These calculated values have been blurred a little, so none is exact

| crystal | symmetry | case | functional | migration energy along [0 0 1] [eV] |
|---|---|---|---|---|
| orthorhombic Si₂N₂O | Cmc2₁ | interstitial In (Inᵢ) diffusion, 1+ charge state | approximate HSE06 hybrid DFT | 0.49 |